Neural-network predictions for known or invented materials (not simulated directly):

Crystal; Symmetry; Case; Theory; Remark; Result
Ir4Rh2Se9; P4_332; (100) surface plane, from the bulk band edges; ML-r2SCAN; -; ionization energy 5.2 eV
AsO2 (arsenic dioxide); R3m; V_As defect; ML-r2SCAN+rVV10 with HSE06 band edges; further charges may be stable; transition level above valence band (0/-1) 2.2 eV
NaHf2AsTe2; R-3m; -; ML-r2SCAN+rVV10; -; shear modulus 35 GPa
NdSbO4; R-3m; -; ML-r2SCAN+U; -; formation energy -2.6 eV per atom
junction between Bi0.5Y0.5InO3 and Sr0.5Ba0.5TiO3, strained to Ba0.5Sr0.5Sn0.5Ge0.5O3 (001); -; -; an ML model of a dielectric-dependent hybrid + SOC; this method failed a lab check; hole barrier from the first layer into the second 0.6 eV
Ba2C6H3; P-3m1; (0001) surface plane; ML-r2SCAN; -; surface energy 0.2 J/m²
LuCuO2; R-3m; -; ML-r2SCAN, quasi-harmonic to first order; -; mean linear thermal expansion at 300 K by r2SCAN 2 10⁻⁶/K
Si0.25Ge0.6875Sn0.0625/Si on GaP(001); -; -; ML-HSE06 + SOC; this method failed a lab check; hole barrier from the first layer into the second 1.0 eV
In12PdAu3; P4/mmm; -; ML-r2SCAN; -; predicted band gap 0.0 eV
TbAl2Zn2; C2221; -; ML-r2SCAN; -; phonon-limited resistivity at 300 K 15 μΩ cm
La3Ag7Sb3PS15; Pnma; La–Sb antisite pair, charge: 0; ML-r2SCAN+rVV10; -; energy to exchange two nearby atoms 0.3 eV
RbIn5S8; C2/m; -; ML-r2SCAN; without LO-TO splitting; highest zone-center phonon 350 cm⁻¹
GaVF5; Immm; -; ML-r2SCAN+U; -; bulk modulus 107 GPa
amorphous Al31.7W5.2O63.1; -; -; ML-r2SCAN; a learned potential made the glass; static dielectric constant 9
Sr3Sc2O5S; Cm; -; ML-HSE06; -; electronic permittivity 3.9
Y (yttrium); Fm-3m; Al in dilute solid solution; ML-r2SCAN; -; heat of solution from its element -0.7 eV